According to ML-r2SCAN+rVV10, the corundum-type Al$_2$O$_3$ (01−12)–Rh (001) interface (remark: this method failed a lab check) has a work of separation of 1.73 J m⁻². According to ML-HSE06, a F atom occupying an O lattice site in Hf$_7$ZrO$_{16}$ [No. 2] (remark: further charges may be stable) has a transition level ε(+1/0) measured from the VBM of 5.07 eV. According to ML-r2SCAN+rVV10, ZrBa$_6$Te$_8$(0001) [No. 148] has a VBM depth below vacuum of 4.19 eV. At the ML-r2SCAN+rVV10 level, amorphous B46Bi25Se16Sr13 oxide (remark: a learned potential made the glass) shows a Young's modulus E of 44.5 GPa. According to ML-r2SCAN with hybrid band edges, amorphous Ho0.9Ti0.1O1.55 on GaN (remark: a learned potential made the glass; this method failed a lab check; 4f levels left out) has a conduction band offset (CBO, the insulator relative to the semiconductor) of 1.44 eV. According to ML-r2SCAN+rVV10, NaGaSn(211) [No. 216] has a specific surface energy of 0.71 J m⁻². At the ML-r2SCAN+U level, Ba$_2$NiSi$_2$O$_7$ [No. 113] shows an electron effective mass m* of 10.2 m_e. According to ML-HSE06 on a learned potential's paths, Tl vacancy (v$_\text{Tl}$) diffusion in TlHgAs$_3$S$_6$ [No. 14] (ion charge: 2, path: the easiest) has a migration barrier E$_m$ of 0.89 eV. At the ML-r²SCAN level, LiInSnP$_2$S(010) [No. 29] (from the bulk band edges) shows a VBM depth below vacuum of 5.36 eV. At the ML-r2SCAN+U level, K$_3$Ba$_3$Co$_3$RuO$_{13}$(1-11) [No. 2] shows a VBM depth below vacuum of 4.45 eV. According to ML-r2SCAN+rVV10 with HSE06 band edges, a C49 ZrSi$_2$ (010)/trigonal BaSb$_2$O$_6$ (11-20) stack (remark: this method failed a lab check) has a φ$_{Bn}$ of 0.49 eV. According to ML-r2SCAN+U, La$_2$TbTiO$_6$ [No. 36] has a hole effective mass m$_h$* of 14.5 m_e.